Estimates, from a fitted model

For each compound: ML-estimated band gap [eV]; ML-estimated highest zone-centre phonon frequency [cm⁻¹]; ML-estimated coefficient of thermal conductivity [W/mK]; ML-estimated compression modulus [GPa]
Li2Ce0.95Cr0.05P2O8, 2.81 1200 3.20 69
KY0.85Er0.15GeS4, 3.06 430 1.34 28.7
As0.25N0.75, 3.38 1700 9.2 20.4
Cs2LiPrCl6, 7.10 270 0.60 22.2
Ag2HgGeS4 (space group Pna21, no. 33), 1.83 400 0.501 55
Ga0.3In0.7N, 1.39 660 31.4 144
RuAsSe, 0.99 340 10.9 135
Ba2LaInSe5, 2.31 240 0.66 42.2